Estimates, from a fitted model

Columns: ML-estimated Young modulus [gigapascals]; ML-estimated total thermal conductivity [W/(m K)]
Ta0.6Mn2.4: 235 10.1
Ba₃Ti₄Al₈H₂O₂₄: 162 2.48
CdLa2Ni2: 64 13.3
GaY₂NbO₇: 212 1.39
Ti₀.₄₄Nb₀.₅₆C: 512 39.0
Ta₀.₉W₀.₁O₀.₉₉₄: 314 3.99
C₄NNbZr₄: 433 25.5
Ga₆NiRu: 147 6.0